Formula; Symmetry; Method; Average acoustic velocity [km s⁻¹]
Fe3Te4Se2; C2/m; ML-r2SCAN+rVV10; 2.08
VO2(IO3); P2; ML-r2SCAN; 2.66
Hg3Sc2O5Se; P4/mmm; ML-r2SCAN; 2.22
Li3ZrGa4Fe5Ag3; C2/m; ML-r2SCAN; 2.68
Ba-Al-Ga compound Ba2Al2Ga5; C2/c; ML-r2SCAN+rVV10; 2.70
LaSc2Ti3Be2Al; C2/m; ML-r2SCAN; 3.67
Cr-Ni-Y compound CrNiY6; P4/mmm; ML-r2SCAN; 2.60
C2H8CuMoN2O4; P21/c; ML-r2SCAN+rVV10; 2.48
Ba5MgB4S12; R-3m; ML-r2SCAN+rVV10; 2.63
RuTaO4 (ruthenium tantalum oxide); C2/m; ML-r2SCAN+U; 3.63
Sr-V-Rh compound Sr16V7Rh; Pna21; ML-r2SCAN; 1.87
Na4Ba4(C2O4)3F6; P-1; ML-r2SCAN; 2.69